Crystal  Theory  Remark  Valence band lineup (film measured from the substrate) [eV]
film of Fm-3m CaF2 (111) on I-42m Zr3GeO8 (101)  ML-r²SCAN+rVV10 with HSE06 band edges  -  -2.54
film of I4/mmm Pr2O2Te (101) on I4/mmm Bi2O2Se (103)  ML-r²SCAN+rVV10 with HSE06 band edges  4f levels left out  0.94
film of P42/mnm TiO2 (110) on I4/mmm Ba2ZnN2 (001)  ML-r²SCAN+rVV10 with HSE06 band edges  -  -2.56
P-4m2 AlGaAs2(112) [zincblende (110)] on F-43m ZnTe(110), fit 2  ML-r²SCAN+rVV10 with HSE06 band edges  -  0.07
Pnma Ca2Sn(100) on Cmc21 Si2N2O(110)  ML-r²SCAN+rVV10 with HSE06 band edges  -  3.88
film of Pm-3m RbAu (110) on Fd-3m Si (100), coincidence cell 2  ML-r²SCAN+rVV10 with HSE06 band edges  -  0.09
film of R-3m KPrS2 (10-14) on F-43m ZnS (100)  ML-r²SCAN+rVV10 with HSE06 band edges  4f levels left out  -0.43
film of Fm-3m MgS (100) on P41212 TeO2 (100)  ML-r²SCAN+rVV10 with HSE06 band edges  -  1.24
film of F-43m TiNiSn (110) on Ia-3 Y2O3 (110)  ML-r²SCAN+rVV10 with HSE06 band edges  -  3.51
R-3m Bi2Te2Se(0001) on I41/a CaZnF4(001)  ML-r²SCAN+rVV10 with HSE06 band edges  -  4.89
film of P42/mnm SnO2 (100) on I4mm Pb2ZrTiO6 (100) [perovskite (110)]  ML-r²SCAN+rVV10 with HSE06 band edges  -  -0.91
film of P4/nmm SnO (001) on Pna21 MgGeN2 (010)  ML-r²SCAN+rVV10 with HSE06 band edges  -  1.81
film of R-3m Bi2Se3 (0001) on P63/mmc WS2 (0001)  ML-r²SCAN+rVV10 with HSE06 band edges  -  -0.40
film of Fm-3m BaTe (100) on Fm-3m Ba2MgWO6 (110)  ML-r²SCAN+rVV10 with HSE06 band edges  -  2.60
film of F-43m SiGe (110) on C2/m In2Ge2O7 (110)  ML-r²SCAN+rVV10 with HSE06 band edges  -  3.82
film of Fd-3m La2Zr2O7 (110) on P-3m1 Hf2N2S (0001)  ML-r²SCAN+rVV10 with HSE06 band edges  -  -2.30
film of P42/mnm SnO2 (100) on Pnma Ca3AsN (100)  ML-r²SCAN+rVV10 with HSE06 band edges  -  -3.47
film of P63mc CdS (10-10) on R-3m NaLaO2 (0001)  ML-r²SCAN+rVV10 with HSE06 band edges  -  -0.19
film of Fm-3m NaF (100) on P-3m1 BaMg2Sb2 (0001)  ML-r²SCAN+rVV10 with HSE06 band edges  -  -6.23
film of Pmc21 InGaN2 (100) [wurtzite (11-20)] on F-43m TiPtGe (110)  ML-r²SCAN+rVV10 with HSE06 band edges  -  -1.17
film of R-3m SrCN2 (01-12) on F-43m CdTe (110)  ML-r²SCAN+rVV10 with HSE06 band edges  -  -0.88
film of P42/mnm GeO2 (110) on I4/mmm Ba4Sb2O (001)  ML-r²SCAN+rVV10 with HSE06 band edges  -  -3.72
film of P-3m1 CaMg2Bi2 (0001) on P4/nmm SrTiN2 (001)  ML-r²SCAN+rVV10 with HSE06 band edges  -  1.85
film of I4/m Ga2Te5 (100) on P-43n Ag3PO4 (110)  ML-r²SCAN+rVV10 with HSE06 band edges  -  -0.02